Estimates, from a fitted model

Columns: ML-estimated elastic constant C12 [gigapascals]; ML-estimated melting temperature [kelvin]; ML-estimated volume per atom [Å³]
ordered Cs0.5K0.5Cl 7.9, 920, 34.9
CsBaF4 (Fm-3m) 20.4, 860, 20.7
MgSn3 intermetallic 36.4, 650, 25.6
CsHoF4 (cesium holmium fluoride) 22.1, 1200, 18.47
CrCoIr 166, 1800, 12.44
Hf0.9Y0.1O1.909 (hafnium yttrium oxide) 146, 2500, 11.62
BaCuF13Li3Sr3 41.8, 1200, 13.38
Ag0.94Au0.06 92, 1200, 17.05
C0.92N0.08 70, 1800, 8.90
niobium dicarbide 148, 3000, 9.68
Mn2.43Fe0.47Pb0.048Zn0.072V1.98Si3O12 110, 1600, 10.57
B2CFe2Ho (I4/mmm) 125, 2000, 10.87
NbTeZr 70, 2100, 22.1
InP0.75As0.25 (F-43m) 53, 1300, 25.9
BaAl3F11 39.0, 990, 12.13
Rb3N (rubidium nitride) 7.3, 570, 44.1
WO1.4F1.6 (Pm-3m) 52, 1300, 13.42
W3Sb4.26Te2.74 49.8, 1500, 23.9
IrO0.04C1.96 187, 1800, 10.49
Sr2Hf0.7Zr0.3O4 (strontium hafnium zirconium oxide) 72, 2600, 15.02
V0.87Cr0.13 intermetallic 127, 2000, 13.49
Ti0.96Mn0.04B2 63, 3300, 8.57
SrLiF3 (strontium lithium fluoride) 41.9, 1200, 11.68
Ta0.06W0.94 intermetallic 201, 3500, 15.90